# A fitted model's guesses (not simulated directly)

1. BaMn$_2$AsP [I4mm]: ML-r2SCAN meta-GGA modulus of rigidity (G) 33.2 GPa
2. BaSr2Ga2 [Cmc21], (201) surface: ML-r²SCAN+rVV10 surface formation energy 0.55 J/m2
3. beta-triboron silicide, Al$_{\mathrm{Si}}$, in the growth environment that most promotes this defect: ML-r²SCAN with HSE06 band edges (remark: further charges may be stable) formation energy for E$_F$ in the middle of the band gap 1.18 eV
4. amorphous SiO2/HfO2 with an oxide layer of 50% U and 50% Gd, at 3.6×10¹⁴ cations/cm²: ML-r2SCAN meta-GGA (remark: a learned potential made the glass; this method failed a lab check; the HfO2 is largely crystalline) ΔV$_T$ -0.236 V
5. Pr$_2$LuTaN$_4$ [C2/c]: ML-DFT (PBEsol) heat of formation -1.53 eV per atom
6. MnGeTeO$_6$ [P2$_1$/c]: ML-r²SCAN+U heat of formation -1.65 eV per atom
7. AgAu$_2$TaTe$_4$ [P-42m]: ML-HSE06 hybrid DFT high-frequency relative permittivity 7.89
8. Sn$_9$Mo [Cmmm]: ML-r2SCAN meta-GGA modulus of rigidity (G) 27.0 GPa